Within ML-r2SCAN, AlCu<sub>8</sub>P<sub>8</sub>S<sub>7</sub> in P222, no. 16 is found to have a resistivity at 300 K of 78 μΩ cm.